Surrogate-model predictions

crystal, theory, remark, work of separation [J m-2]
orthorhombic VB(111) on rhombohedral RbHoS2(0001), ML-predicted r2SCAN+rVV10, this method failed a lab check: work of separation, 0.36
fcc Rh(111) on tetragonal Ta2Ni(211), ML-predicted r2SCAN+rVV10, -, 6.19
cubic CuI(110) on pyrite-type PtAs2(110), ML-predicted r2SCAN+rVV10, -, 1.07
cubic MgAg(100) on rhombohedral PtTe(0001), ML-predicted r2SCAN+rVV10, -, 1.21